Estimates for ideal, clean interfaces

Q: What does ML-estimated r2SCAN+rVV10 give for Mg(0001) in contact with Ca-terminated orthorhombic perovskite-type CaSnO3(010) (remark: this method failed a lab check: a work of adhesion's change between two substrates)?
A: The work of separation is 1.05 J/m².

Task: estimate the ML-estimated r2SCAN+rVV10 result for Im-3m Fe(110) on Cmcm SrSn(010).
Answer: work of separation 1.68 J/m²

Q: What does ML-estimated r2SCAN+rVV10 give for LaMg(100)/BaTe3(001) (remark: this method failed a lab check: work of separation)?
A: The work of separation is 2.51 J/m².

Q: What does ML-estimated r2SCAN+rVV10 give for C2/m TiO(001) on I-42d AgGaTe2(110) (remark: this method failed a lab check: work of separation)?
A: The work of separation is 1.62 J/m².

Task: estimate the ML-estimated r2SCAN+rVV10 result for RuAl(100)/ZnIn2Te4(001) (remark: this method failed a lab check: work of separation).
Answer: work of separation 3.59 J/m²

Q: What does ML-estimated r2SCAN+rVV10 give for P-3m1 PtSe2(0001) on Pmc21 InGaN2(010) [wurtzite (10-10)] (remark: this method failed a lab check: work of separation)?
A: The work of separation is 0.67 J/m².

Q: What does ML-estimated r2SCAN+rVV10 give for Pb(111)/CoSn2(101)?
A: The work of separation is 1.11 J/m².

Task: estimate the ML-estimated r2SCAN+rVV10 result for Ta2C(01-11)/NaHF2(11-20) (remark: this method failed a lab check: work of separation).
Answer: work of separation 0.8 J/m²

Q: What does ML-estimated r2SCAN+rVV10 give for hexagonal BN(0001)/InAs(111)A?
A: The work of separation is 0.34 J/m².

Q: What does ML-estimated r2SCAN+rVV10 give for F-43m AlP(110) on Cmcm Ca3VN3(001)?
A: The work of separation is 1.56 J/m².

Q: What does ML-estimated r2SCAN+rVV10 give for Cmcm HfSi2(010) on R-3m Bi2Te3(0001) (remark: this method failed a lab check: work of separation)?
A: The work of separation is 1.32 J/m².

Task: estimate the ML-estimated r2SCAN+rVV10 result for Mo2N(001)/HfS2(0001) (remark: this method failed a lab check: work of separation).
Answer: work of separation 1.44 J/m²

Q: What does ML-estimated r2SCAN+rVV10 give for Ta5Ge3(110)/SrMoO4(112) (remark: this method failed a lab check: work of separation)?
A: The work of separation is 1.7 J/m².

Q: What does ML-estimated r2SCAN+rVV10 give for Ta3Al2C(110)/ZnSe(110) (remark: this method failed a lab check: work of separation)?
A: The work of separation is 1.75 J/m².

Q: What does ML-estimated r2SCAN+rVV10 give for Pt2Si(112)/MnS(100) (remark: this method failed a lab check: work of separation)?
A: The work of separation is 1.18 J/m².

Q: What does ML-estimated r2SCAN+rVV10 give for HfSi2(010)/β-MoTe2(001)?
A: The work of separation is 1.36 J/m².

Task: estimate the ML-estimated r2SCAN+rVV10 result for CuAu(101) in contact with rock salt-type ZrN(110) (remark: this method has passed no lab check, and failed one on pairs that react).
Answer: work of separation 2.82 J/m²

Q: What does ML-estimated r2SCAN+rVV10 give for HfMo2(100)/PtSb(10-10)?
A: The work of separation is 3.42 J/m².

Q: What does ML-estimated r2SCAN+rVV10 give for RuB2(001)/Ti(10-11)?
A: The work of separation is 5.61 J/m².

Task: estimate the ML-estimated r2SCAN+rVV10 result for Ti3AlC2(0001)/HoMg(100).
Answer: work of separation 2.79 J/m²

Q: What does ML-estimated r2SCAN+rVV10 give for MgV2O6(10-1)/Li2PdO2(001)?
A: The work of separation is 0.69 J/m².

Q: What does ML-estimated r2SCAN+rVV10 give for R-3m HgIn(10-14) on P63mc ZnS(10-10) [4H polytype] (remark: this method failed a lab check: work of separation)?
A: The work of separation is 0.8 J/m².

Task: estimate the ML-estimated r2SCAN+rVV10 result for NbGa3(001)/tetragonal PbTiO3(210) (remark: this method failed a lab check: work of separation).
Answer: work of separation 1.61 J/m²

Q: What does ML-estimated r2SCAN+rVV10 give for Mg3P2(110)/cubic BN(110)?
A: The work of separation is 0.93 J/m².